Estimates for ideal, clean interfaces

According to ML-estimated r²SCAN+rVV10, P42/m La2Pd2O5(110) on C2/c SrAl4O7(100) has a W_sep of 1.53 J/m².
According to ML-estimated r²SCAN+rVV10, tetragonal TiAl(101) on a tetragonal BaTiO3(110) substrate (remark: this method failed a lab check: work of separation) has a W_sep of 2.07 J/m².